Surrogate-model predictions

{"formula": "β-Ga2O3", "case": "Ge_Ga substitution paired with an extra, interstitial Be atom", "xc": "ML-estimated HSE06", "binding energy (positive if they attract) (Ge_Ga(+1) + Be_i(0) → Ge_Ga–Be_i(+1)) [eV]": 0.24}
{"formula": "tetragonal SrTiO3", "case": "In_Sr-V_O complex", "xc": "ML-predicted HSE06", "stabilization energy of the pair in In_Sr(0) + v_O(+2) → In_Sr–v_O(+2) [eV]": 0.07}
{"formula": "wurtzite AlN", "case": "extra, interstitial Cr atom beside Y at an Al site", "xc": "surrogate HSE06", "reaction energy gain for Y_Al(0) + Cr_i(+1) → Y_Al–Cr_i(+1) [eV]": 0.32}
{"formula": "Si", "case": "substitutional nitrogen complexed with substitutional vanadium", "xc": "surrogate HSE06 hybrid DFT", "Eb (energy cost of separating the pair) for (N(Si)-vanadium(Si))⁰ formed from N(Si)⁰ + vanadium(Si)⁰ [eV]": 1.76}
{"formula": "β-Si3N4", "case": "nearest-neighbour configuration of an interstitial Li atom and the Sc_Si substitutional defect", "xc": "ML-HSE06", "pair binding energy (Sc_Si(-1) + Li_i(+1) → Sc_Si–Li_i(0)) [eV]": 0.92}
{"formula": "3C-SiC", "sg": "F-43m", "case": "nearest-neighbour pair of the Ge-on-Si substitution and Ge substituting for Si", "xc": "estimated HSE06", "reaction energy gain for Ge_Si(0) + Ge_Si(0) → Ge_Si–Ge_Si(0) [eV]": -0.06}
{"formula": "baddeleyite-type HfO2", "case": "Al atom occupying a Hf site next to a Cu_i interstitial", "xc": "estimated HSE06", "neutral-state association energy [eV]": 5.22}
{"formula": "bulk 2H-MoS2", "case": "Ge in place of one Mo atom paired with the Mo vacancy", "xc": "ML-predicted HSE06", "complex binding energy, Ge_Mo(-2) + v_Mo(-1) → Ge_Mo–v_Mo(-3) [eV]": 0.15}
{"formula": "CuAu-I ordered InGaAs2", "sg": "P-4m2", "case": "Mn in place of one In atom paired with S at an As site, an ordered alloy", "xc": "ML-predicted HSE06", "binding energy at E_F = the valence band's top [eV]": 0.35}
{"formula": "θ-Al2O3", "case": "Sr_Al substitutional defect adjacent to Zr substituting for Al", "xc": "estimated HSE06", "energy released by the reaction Sr_Al(0) + Zr_Al(+1) → Sr_Al–Zr_Al(+1) [eV]": 0.32}
{"formula": "hexagonal GaN", "case": "single Li atom replacing Ga paired with Sb on the Ga sublattice at nearest-neighbour distance", "xc": "ML-predicted HSE06", "binding energy (positive if they attract) (Li_Ga(-2) + Sb_Ga(+2) → Li_Ga–Sb_Ga(0)) [eV]": 1.91}
{"formula": "wurtzite ZnO", "case": "Hf at a site normally held by Zn paired with N substituting for O at nearest-neighbour distance", "xc": "ML-estimated HSE06", "E_B (neutral) [eV]": 2.59}
{"formula": "hafnon, HfSiO4", "case": "Fe atom occupying a Si site paired with an extra, interstitial Mn atom", "xc": "ML-predicted HSE06", "binding energy (positive if they attract) (between neutral defects) [eV]": 4.31}
{"formula": "HfZrO4", "sg": "Pc", "case": "tantalum substituting for hafnium paired with titanium on the zirconium site, an ordered alloy", "xc": "estimated HSE06", "association energy for Ta_Hf(0) + Ti_Zr(-1) → Ta_Hf–Ti_Zr(-1) [eV]": 0.17}
{"formula": "bixbyite In2O3", "case": "Cl on O's site next to La on In's site", "xc": "ML-estimated HSE06", "stabilization energy of the pair in Cl_O(+1) + La_In(0) → Cl_O–La_In(+1) [eV]": -0.02}
{"formula": "monoclinic ZrO2", "sg": "P21/c", "case": "Hf occupying one Zr site immediately neighbouring substitutional Lu on the Zr site", "xc": "ML-HSE06", "association energy for Hf_Zr(0) + Lu_Zr(0) → Hf_Zr–Lu_Zr(0) [eV]": 0}